These calculated values have been blurred a little, so none is exact.

Approximate HSE06 hybrid DFT predicts the pairing energy for Fermi level in the middle of the gap (positive if bound) for As at a substitutional site complexed with Si at a substitutional site (As_C–Si_C) in diamond (C) to be -2.1 eV.
The pairing energy for Fermi level at the host's own trapped hole's level (positive if bound) for C on O's site next to Sr on Hf's site in monoclinic HfO2 (P21/c) (remark: C_O–Sr_Hf(+4) may not be converged; the host may rearrange around C_O(+6); C_O(+6) may not be converged; the host may rearrange around Sr_Hf(+2)), according to approximate HSE06 hybrid DFT, is about -0.02 eV.
Entry for Si substituting for Hf complexed with a missing Zr atom (Si_Hf–v_Zr) in ordered Hf₀.₅Zr₀.₅O₂ (No. 7, ordered mixed crystal) (remark: the host may rearrange around Si_Hf–v_Zr(-1); Si_Hf–v_Zr can rearrange into a lower defect; the host may rearrange around v_Zr(-1); v_Zr can rearrange into a lower defect): approximate HSE06 hybrid DFT pairing energy for Si_Hf⁰ + v_Zr⁻¹ → (Si_Hf-v_Zr)⁻¹ (positive if bound) = about 0.8 eV.
System: Ca on Ga's site next to Mg on Ga's site in beta-Ga2O3 (C2/m) (remark: the host may rearrange around Ca_Ga–Mg_Ga(+1)); functional: approximate HSE06 hybrid DFT; pairing energy for Fermi level at the host's own trapped hole's level (positive if bound): about -0.13 eV.
With approximate r2SCAN meta-GGA, the pairing energy for C_Si⁰ + Ga_Si⁰ → (C_Si-Ga_Si)⁰ (positive if bound) for C substituting for Si complexed with Ga substituting for Si (C_Si–Ga_Si) in α-quartz SiO₂ is about 1.36 eV.
In this work, the pairing energy for Fermi level at the conduction band minimum (positive if bound) for S at a substitutional site complexed with S at a substitutional site (S_Ge–S_Ge) in Ge-I at the approximate HSE06 hybrid DFT level is about 1.4 eV.
The pairing energy for Cl_O⁺¹ + Si_Zn⁺² → (Cl_O-Si_Zn)⁺³ (positive if bound) for Cl on O's site next to Si on Zn's site in wurtzite ZnO (P63mc), according to approximate PBE0, is -1.2 eV.
Density functional theory with approximate HSE06 hybrid DFT puts the pairing energy for Fermi level in the middle of the gap (positive if bound) for Sr substituting for Hf complexed with Y substituting for Hf (Sr_Hf–Y_Hf) in baddeleyite-type HfO₂ at -0.5 eV.
The pairing energy for N_O⁺¹ + Gaᵢ⁺³ → (N_O-Gaᵢ)⁺⁴ (positive if bound) that approximate PBE0 assigns to N on O's site next to interstitial Ga in beta-Ga2O3 (C2/m) (remark: N_O–Ga_i(+4) may not be converged) is about -0.71 eV.
For Zr on Y's site next to Zr on Y's site in cubic Y2O3 (Ia-3), we find the approximate HSE06 hybrid DFT pairing energy for Zr_Y⁻¹ + Zr_Y⁻¹ → (Zr_Y-Zr_Y)⁻² (positive if bound) to be 0.1 eV.
Approximate HSE06 hybrid DFT puts the pairing energy for Fermi level at the conduction band minimum (positive if bound) for Zr on Y's site next to a vacancy of O in cubic Y2O3 (Ia-3) at about 0.19 eV.
With exchange and correlation described by approximate HSE06 hybrid DFT, the pairing energy for Fermi level at the valence band maximum (positive if bound) for F substituting for N complexed with S substituting for N (F_N–S_N) in wurtzite GaN (No. 186) is about -1.14 eV.
